At the ML-DFT (r2SCAN) level, Ba13Mg2 (space group P-1, no. 2) shows an abs. cross section per particle volume (small sphere in water, 700–1350 nm) of 8.31 μm²/μm³.

According to ML-DFT (r2SCAN), LiRu2Si (space group Fm-3m, no. 225) has an interband part of Im ε(ω) at a photon energy of 1 eV of 11.0.